Cr(110)/Sr-ended SrHfO3(010) | ML-r²SCAN+rVV10 with HSE06 band edges | Ec − EF at the interface: 1.8 eV
AlAs1−xSbx (x = 0.5625)/In0.75Al0.25As0.5P0.5 heterojunction (substrate: In0.75Ga0.25As(001)) | ML-HSE06 + SOC (remark: this method failed a lab check) | ΔEc (In0.75Al0.25As0.5P0.5 relative to AlAs0.4375Sb0.5625): -0.6 eV
phosphorene monolayer/Zn(0001) | ML-r²SCAN+rVV10 | Wad (unrelaxed): 0.5 J/m2
Sr3GeO [Pnma], Li on Sr's site | ML-HSE06 (remark: further charges may be stable) | (0/-) CTL above the VBM: 0.0 eV
CuTbO2 [No. 166] | ML-HSE06 (remark: 4f levels left out) | estimated band gap Eg: 3.9 eV
ordered PbHf0.5Ti0.5O3 [No. 99], (001)-oriented surface, from the bulk band edges | ML-r2SCAN | ionization energy: 5.0 eV
Pt3Ba2O8 [No. 212] | ML-r2SCAN | bulk modulus: 103 GPa
LaInS3 [No. 5], La-site Pt | an ML model of the study of a defect (r²SCAN, against HSE06's band edges, with one trapped carrier's self-interaction removed) (remark: further charges may be stable) | defect formation energy for a midgap Fermi level, minimized over the allowed atomic chemical potentials: 1.9 eV